Machine-learning estimates for materials that may not exist

Calculations on a two-layer ReSeS slab with ML-r²SCAN+rVV10 (remark: this method failed a lab check) yield an interfacial work of separation of 0.333 J/m².
With ML-r²SCAN+rVV10, we obtain for a two-layer Nb2MgS6 slab (remark: this method failed a lab check) an interfacial work of separation of 0.303 J/m².
With ML-r²SCAN+rVV10, we obtain for a two-layer Nb3Br8 slab (remark: this method failed a lab check) an interfacial work of separation of 0.235 J/m².
Calculations on a two-layer CrPS3 slab with ML-r²SCAN+rVV10 (remark: this method failed a lab check) yield an interfacial work of separation of 0.270 J/m².